Estimates for ideal, clean interfaces

estimated r2SCAN+rVV10 gives P42/mnm IrO2(100) on P2/c YTaO4(010) (remark: this method failed a lab check: work of separation) an interfacial work of separation of 2 J/m^2.

estimated r2SCAN+rVV10 gives Pm-3m TiIr3(111) on Pm-3m MgAu(111) an interfacial work of separation of 2.83 J/m^2.

estimated r2SCAN+rVV10 predicts that the cubic SrHg(110)/tetragonal MnIr(110) interface has an interfacial work of separation of 2.46 J/m^2.

estimated r2SCAN+rVV10 gives the antiperovskite K₃OI(110)/cuprite Cu₂O(110) interface an interfacial work of separation of 1.29 J/m^2.

estimated r2SCAN+rVV10 gives Cc Cu2SiSe3(010) on I-42m Cu2HgGeS4(110) an interfacial work of separation of 0.85 J/m^2.

estimated r2SCAN+rVV10 gives I4/mmm NbGa3(101) on Pnnm FeP2(010) (remark: this method failed a lab check: work of separation) an interfacial work of separation of 3.21 J/m^2.

estimated r2SCAN+rVV10 gives the A15 Nb₃Au(100)/B2 VTc(111) interface an interfacial work of separation of 5.03 J/m^2.

estimated r2SCAN+rVV10 gives C2/c Cu6Sn5(100) on R-3m LaSb5O12(10-14) (remark: this method failed a lab check: work of separation) an interfacial work of separation of 1.64 J/m^2.

estimated r2SCAN+rVV10 gives the tetragonal Ta₂B(211)/B2 TiRe(100) interface an interfacial work of separation of 5.91 J/m^2.

estimated r2SCAN+rVV10 gives the hexagonal AuSn(0001)/bcc W(100) interface an interfacial work of separation of 3.58 J/m^2.

estimated r2SCAN+rVV10 predicts that the hcp Tl(101̄1)/orthorhombic BeSiN₂(010) interface (remark: this method failed a lab check: work of separation) has an interfacial work of separation of 0.77 J/m^2.

estimated r2SCAN+rVV10 gives C2/m CoGe(100) on Fm-3m Rh(100) an interfacial work of separation of 3.94 J/m^2.

estimated r2SCAN+rVV10 predicts that P4/nmm CaHCl(001) on I41/a CaMoO4(101) has an interfacial work of separation of 0.26 J/m^2.

estimated r2SCAN+rVV10 gives the tetragonal WSi₂(001)/fergusonite GdNbO₄(110) interface (remark: this method failed a lab check: work of separation) an interfacial work of separation of 1.49 J/m^2.

estimated r2SCAN+rVV10 gives Pm-3m ZrIr3(110) on P63/mmc Hf(10-11) an interfacial work of separation of 6.17 J/m^2.

estimated r2SCAN+rVV10 predicts that the rock-salt InTe(100)/CsCl-type NdHg(100) interface has an interfacial work of separation of 2.04 J/m^2.

estimated r2SCAN+rVV10 predicts that Pnma NiGe(001) on Pnnm CuSe2(010) has an interfacial work of separation of 1.27 J/m^2.

estimated r2SCAN+rVV10 gives the orthorhombic Na₂PtO₂(001)/monoclinic Sr₂B₂O₅(001) interface an interfacial work of separation of 0.84 J/m^2.

estimated r2SCAN+rVV10 predicts that P4/mmm MnAl(201) on P4/mmm NbIr(100) has an interfacial work of separation of 4.56 J/m^2.

estimated r2SCAN+rVV10 gives P-421c Pd4S(110) on Pnma Cr3C2(001) an interfacial work of separation of 4.32 J/m^2.

estimated r2SCAN+rVV10 predicts that Pmn21 AgCu2PS4(010) on P-3m1 SnS2(0001) has an interfacial work of separation of 0.29 J/m^2.

estimated r2SCAN+rVV10 gives the fluorite CaF₂(110)/cubic Cu₃NbS₄(110) interface an interfacial work of separation of 0.57 J/m^2.

estimated r2SCAN+rVV10 predicts that the NaCl-type ThGe(100)/monoclinic Ni₃Sn₄(001) interface has an interfacial work of separation of 1.92 J/m^2.

estimated r2SCAN+rVV10 gives the hexagonal Zr(101̄0)/hexagonal Mo₂GaC(101̄2) interface an interfacial work of separation of 4.56 J/m^2.

estimated r2SCAN+rVV10 predicts that the hexagonal Sm(0001)/hexagonal NbAu₂(112̄0) interface has an interfacial work of separation of 3.38 J/m^2.

estimated r2SCAN+rVV10 predicts that the fcc Th(110)/monoclinic Ta₂Se₃(101̄) interface has an interfacial work of separation of 1.79 J/m^2.

estimated r2SCAN+rVV10 gives Ag(111) deposited on NaCl(110) (rock salt type) (remark: this method failed a lab check: a work of adhesion's change between two substrates) an interfacial work of separation of 0.47 J/m^2.

estimated r2SCAN+rVV10 predicts that the monoclinic Al₂O₃(100)/cubic ZnAl₂O₄(100) interface has an interfacial work of separation of 1.32 J/m^2.

estimated r2SCAN+rVV10 predicts that the orthorhombic SrNbO₃(101)/cubic LaMg(100) interface has an interfacial work of separation of 2.89 J/m^2.

estimated r2SCAN+rVV10 predicts that the cubic NbRuSb(110)/hexagonal AlN(112̄0) interface has an interfacial work of separation of 2.01 J/m^2.

estimated r2SCAN+rVV10 predicts that P-3m1 Ag2F(10-10) on P4/mbm Ta3B2(111) has an interfacial work of separation of 3.49 J/m^2.

estimated r2SCAN+rVV10 predicts that R-3m KLaO2(0001) on P63mc ZnS(10-10) has an interfacial work of separation of 0.26 J/m^2.